Approximate values from a learned model for possibly hypothetical materials:

With ML-DFT (r2SCAN), we obtain for Mg2ScSbO6 (R3, rhombohedral) a high-frequency dielectric constant ε∞ (r2SCAN) of 3.66.
Calculations on InDyO3 (R-3, rhombohedral) with ML-DFT (r2SCAN) yield a high-frequency dielectric constant ε∞ (r2SCAN) of 4.09.